Estimated by a model fitted to DFT

As substituting for O and the Ga-on-Al substitution on neighbouring sites in α-Al2O3 was studied in estimated HSE06, where its binding energy (positive if they attract) (As_O(+2) + Ga_Al(0) → As_O–Ga_Al(+2)) equals 0.44 eV.
Within ML-HSE06, the Li_Hf-O_i pair in monoclinic HfO2 (P21/c) is found to have a neutral complex dissociation energy of 1.75 eV.